| crystal | space group | system | theory | result |
|---|---|---|---|---|
| NaLi$_2$Bi$_3$S$_6$ (sodium lithium bismuth sulfide) | C2/m, no. 12 | at 300 K | ML-r2SCAN+rVV10 | lattice thermal conductivity κ$_{pure}$ of isotopically pure material 1.18 W/m·K |
| Cs2TiF6 | R-3m | (11-20) surface | ML-r2SCAN meta-GGA | E$_{surf}$ 0.15 J/m^2 |